Estimates for ideal, clean interfaces

ML-r2SCAN+rVV10 predicts that CoGe$_{2}$(110) [Cmce] grown on CaZn$_{2}$As$_{2}$(10$\bar{1}$1) [P$\bar{3}$m1] (remark: this method failed a lab check: work of separation) has a work of separation per unit area of 1.19 J m⁻².

ML-r2SCAN+rVV10 predicts that P63/mmc Cr2AlC(0001) on Pnma SrCaGe(100) (remark: this method failed a lab check: work of separation) has a work of separation per unit area of 1.29 J m⁻².

ML-r2SCAN+rVV10 gives P63/mmc MoS2(0001) on R-3m Ba3Nb2O8(0001) a work of separation per unit area of 0.29 J m⁻².

ML-r2SCAN+rVV10 gives VIr$_{3}$(111) [Pm$\bar{3}$m] grown on Co$_{2}$FeAl(111) [Fm$\bar{3}$m] a work of separation per unit area of 4.62 J m⁻².

ML-r2SCAN+rVV10 gives Imm2 Cu2GeTe3(101) on Fm-3m Ir(111) a work of separation per unit area of 2.45 J m⁻².

ML-r2SCAN+rVV10 predicts that Rh$_{2}$P(111) [Fm$\bar{3}$m] grown on TmIn$_{3}$(100) [Pm$\bar{3}$m] has a work of separation per unit area of 2.77 J m⁻².

ML-r2SCAN+rVV10 predicts that LaMg$_{2}$(111) [Fd$\bar{3}$m] grown on AgInSe$_{2}$(103) [I$\bar{4}$2d] (remark: this method failed a lab check: work of separation) has a work of separation per unit area of 2.31 J m⁻².

ML-r2SCAN+rVV10 gives TiAl$_{3}$(001) [I4/mmm] grown on TiB(001) [Pnma] a work of separation per unit area of 3.89 J m⁻².

ML-r2SCAN+rVV10 gives R-3m RbLuO2(0001) on P4/nmm SnO(001) a work of separation per unit area of 0.22 J m⁻².

ML-r2SCAN+rVV10 gives SrTl(111) [Pm$\bar{3}$m] grown on WS$_{2}$(0001) [P6$_{3}$/mmc] (remark: this method failed a lab check: work of separation) a work of separation per unit area of 1.01 J m⁻².

ML-r2SCAN+rVV10 gives I4/mcm Mo5Ge3(110) on P-3m1 ZrTe2(0001) a work of separation per unit area of 1.1 J m⁻².

ML-r2SCAN+rVV10 gives InGaO$_{3}$(0001) [P6$_{3}$/mmc] grown on PtF$_{4}$(110) [Fdd2] a work of separation per unit area of 1.73 J m⁻².